Crystal  Symmetry  Theory  Result
Fm-3m BaSe(100) on Fm-3m PbS(100)  -  ML-r²SCAN+rVV10  closest atomic contact across the interface 3.11 Å
tetragonal AgAuPd5  P4/mmm  ML-r2SCAN meta-GGA  reflectance at 450 nm 57.0 %